Machine-learning estimates, not calculations

Q: What does ML-r2SCAN+rVV10 give for R-3m Sb2Te3(0001) on F-43m CdS(111)A?
A: The work of separation is 0.32 J m-2.